Estimates for ideal, clean interfaces

film of Ru5Si3 (010) [Pbam] on Ni (100) [Fm-3m]; ML-estimated r2SCAN+rVV10; work of separation 4.3 J m-2
film of WC (10-10) [P-6m2] on V2B3 (111) [Cmcm]; ML-estimated r2SCAN+rVV10; work of separation 4.22 J m-2
Pm-3m HoMg(110) on F-43m CdTe(110); ML-estimated r2SCAN+rVV10 (remark: this method failed a lab check: work of separation); work of separation 1.61 J m-2
film of WSi2 (110) [I4/mmm] on Rh (111) [Fm-3m]; ML-estimated r2SCAN+rVV10; work of separation 5.37 J m-2
P63/mmc Os(10-10) on P6/mmm FeSn(0001); ML-estimated r2SCAN+rVV10; work of separation 5.06 J m-2
film of TaN (100) [Fm-3m] on Tm (10-11) [P63/mmc]; ML-estimated r2SCAN+rVV10; work of separation 3.04 J m-2
film of TaO2 (100) [P42/mnm] on Zr2InN (0001) [P63/mmc]; ML-estimated r2SCAN+rVV10; work of separation 2.95 J m-2
film of HfN (100) [Fm-3m] on Ni3C (11-23) [R-3c]; ML-estimated r2SCAN+rVV10; work of separation 3.22 J m-2
Fddd TiSi2(111) on C2/m Ga4GeO8(20-1); ML-estimated r2SCAN+rVV10 (remark: this method failed a lab check: work of separation); work of separation 0.66 J m-2
film of YH2 (111) [Fm-3m] on LaZn (100) [Pm-3m]; ML-estimated r2SCAN+rVV10; work of separation 1.55 J m-2
P63/mmc Ti2AlC(0001) on P4/mmm MnPd(110); ML-estimated r2SCAN+rVV10; work of separation 4 J m-2
film of BaNiO3 (11-20) [P63/mmc] on BaSe (100) [Fm-3m]; ML-estimated r2SCAN+rVV10; work of separation 0.79 J m-2